All values below are estimates from a machine-learned model of what the named method would give, not calculations or measurements. Some random noise has been added.

This section concerns interstitial Na adjacent to an extra C atom between lattice sites in silicon, whose neutral-pair binding energy (positive when the pair is more stable than its separate neutral parts) in surrogate HSE06 is 1.2 eV.
The table lists the surrogate HSE06 defect binding energy (pair and separate parts all uncharged, positive means bound) for substitutional S on the Si site adjacent to a single Ta interstitial in SiGe as 1.2 eV.
Turning to substitutional Ti on the Ge site in the first coordination shell of substitutional Nb in germanium, the surrogate HSE06 neutral-pair binding energy (positive when the pair is more stable than its separate neutral parts) amounts to 0.1 eV.
Using surrogate HSE06, we find that the pairing energy (isolated neutral defects minus neutral pair, positive if bound) for the nearest-neighbour pair of a single Nb interstitial and a monovacancy in germanium is about 2.88 eV.
When a single Ti interstitial added to a vacancy decorated with four Te on adjacent substitutional sites in germanium is treated with surrogate HSE06, the sequential binding energy (energy with which the preformed neutral cluster holds one further neutral interstitial) is about 1.2 eV.
For a vacant site bordered by two C and two Se in substitutional positions in germanium, we find the surrogate HSE06 vacancy-dopant cluster binding energy (amount by which the neutral cluster lies below all its isolated neutral parts) to be about 4.9 eV.
The surrogate HSE06 prediction for the binding energy (drop in energy from two distant neutral defects to one neutral pair) of the nearest-neighbour pair of an interstitial Pd atom and a single Zr atom replacing Si in silicon is 1.8 eV.
Surrogate HSE06 pair stabilization energy (energy saved by combining two neutral defects into a neutral complex) for the first-neighbour pair formed by an interstitial Zr atom and the Sb-on-Si substitution in Si (Fd-3m): 0.1 eV.
The value we adopt for the surrogate HSE06 pair dissociation energy (energy needed to split the neutral pair into isolated neutral defects) of the Zr-on-Si substitution and the Ag interstitial side by side in SiGe is 2.5 eV.
We report the surrogate HSE06 incremental binding energy (separate cluster and interstitial minus the combined complex, all neutral) for the complex formed when one O atom in an interstitial position joins a cluster of two Ga substituted next to a vacancy in Ge (Fd-3m) as about 2.5 eV.
The predicted defect-defect binding energy for the 1NN complex of one Zn atom in place of a host Ge atom with a single Co interstitial in germanium (remark: all defects neutral), using surrogate HSE06, is 1.3 eV.
[surrogate HSE06] The total association energy (energy released when the vacancy and all dopants come together, all species neutral) for the dopant-decorated vacancy BP3V in Ge is about 4.3 eV.
If surrogate HSE06 is used for an extra Cu atom between lattice sites added to a vacancy decorated with one Zn on adjacent substitutional sites in Si, the resulting trap binding energy (last interstitial only, all species neutral, positive if trapped) is 3.3 eV.
